Estimated by a model fitted to DFT

crystal & functional & separation work [J m⁻²] \\
\hline
P6$_{3}$/mmc Zr$_{2}$InN(0001) grown on Fm-3m PtIn$_{2}$(111) & ML-r2SCAN+rVV10 & 2.93 \\
P6$_{3}$/mmc Nb$_{4}$AlC$_{3}$(0001) grown on P6$_{3}$/mmc Co(0001) & ML-r2SCAN+rVV10 & 4.65 \\